Machine-learning estimates, not calculations

According to ML-predicted r²SCAN+rVV10, cubic PdCu₃(110) grown on hexagonal NiAs(101̄0) has an ideal work of separation of 2.64 J m⁻². According to ML-predicted r²SCAN+rVV10, the interface between Pt₃Sn(111) and rutile-type SnO₂(101) (remark: this method failed a lab check: a work of adhesion's change between two substrates) has an ideal work of separation of 2 J m⁻². At the ML-predicted r²SCAN+rVV10 level, hexagonal Ru(101̄0) grown on monoclinic BiVO₄(010) (remark: this method failed a lab check: work of separation) shows an ideal work of separation of 1.45 J m⁻². At the ML-predicted r²SCAN+rVV10 level, hexagonal Nb₃S₄(101̄0) grown on trigonal SnSe₂(0001) (remark: this method failed a lab check: work of separation) shows an ideal work of separation of 1.23 J m⁻². At the ML-predicted r²SCAN+rVV10 level, hexagonal Sc₅Si₃(101̄0) grown on tetragonal TiGa₃(001) shows an ideal work of separation of 2.78 J m⁻². At the ML-predicted r²SCAN+rVV10 level, PbFCl-type LaSF(001) grown on tetragonal SmSF(001) shows an ideal work of separation of 1.17 J m⁻². At the ML-predicted r²SCAN+rVV10 level, α-Ti₃SiC₂(0001) grown on grossite CaAl₄O₇(110) (remark: this method failed a lab check: work of separation) shows an ideal work of separation of 2.4 J m⁻². At the ML-predicted r²SCAN+rVV10 level, CoAl(110) on MoO2(−101) (tugarinovite structure) (remark: this method has passed no lab check, and failed one on pairs that react) shows an ideal work of separation of 2.14 J m⁻². According to ML-predicted r²SCAN+rVV10, tetragonal Ta₂B(001) grown on tetragonal AcOCl(001) (remark: this method failed a lab check: work of separation) has an ideal work of separation of 0.86 J m⁻². At the ML-predicted r²SCAN+rVV10 level, cubic CoAl(100) grown on stannite Cu₂CdSnTe₄(001) (remark: this method failed a lab check: work of separation) shows an ideal work of separation of 3.03 J m⁻². According to ML-predicted r²SCAN+rVV10, hexagonal Nb₂GaC(101̄0) grown on M'-GdTaO₄(010) (remark: this method failed a lab check: work of separation) has an ideal work of separation of 0.85 J m⁻². At the ML-predicted r²SCAN+rVV10 level, orthorhombic PtSi(100) grown on cubic C(100) (remark: this method failed a lab check: work of separation) shows an ideal work of separation of 3.73 J m⁻². At the ML-predicted r²SCAN+rVV10 level, orthorhombic Pd₂B(010) grown on cubic BaSnO₃(100) (remark: this method failed a lab check: work of separation) shows an ideal work of separation of 1.45 J m⁻². According to ML-predicted r²SCAN+rVV10, B20 PdGa(110) grown on trigonal SnSe₂(0001) (remark: this method failed a lab check: work of separation) has an ideal work of separation of 1.09 J m⁻². According to ML-predicted r²SCAN+rVV10, Fm-3m Ag(111) on Fddd SrN6(011) (remark: this method failed a lab check: work of separation) has an ideal work of separation of 0.44 J m⁻². At the ML-predicted r²SCAN+rVV10 level, hexagonal SrPd₅(112̄1) grown on C15 YNi₂(110) shows an ideal work of separation of 3.44 J m⁻². At the ML-predicted r²SCAN+rVV10 level, R-3m Bi4Se3(0001) on R-3m KErS2(10-11) (remark: this method failed a lab check: work of separation) shows an ideal work of separation of 0.29 J m⁻². At the ML-predicted r²SCAN+rVV10 level, fcc Al(111) grown on Mn5Si3-type Y₅Si₃(0001) shows an ideal work of separation of 2.02 J m⁻². At the ML-predicted r²SCAN+rVV10 level, cubic PbTiO₃(100) grown on cubic YN(100) shows an ideal work of separation of 1.41 J m⁻². At the ML-predicted r²SCAN+rVV10 level, bcc Cs(110) grown on orthorhombic NaAlF₄(010) (remark: this method failed a lab check: work of separation) shows an ideal work of separation of 0.26 J m⁻². According to ML-predicted r²SCAN+rVV10, rutile IrO₂(110) grown on hexagonal Zr(101̄1) has an ideal work of separation of 6.9 J m⁻². According to ML-predicted r²SCAN+rVV10, hexagonal Co(101̄0) grown on rhombohedral BaGeF₆(011̄2) (remark: this method failed a lab check: work of separation) has an ideal work of separation of 0.55 J m⁻². According to ML-predicted r²SCAN+rVV10, anti-ThCr2Si2-type La₂BiO₂(103) grown on monoclinic ZrS₃(001) (remark: this method failed a lab check: work of separation) has an ideal work of separation of 0.71 J m⁻². According to ML-predicted r²SCAN+rVV10, rhombohedral RbTmO₂(101̄4) grown on β-BaO₂H₂(001) has an ideal work of separation of 0.97 J m⁻².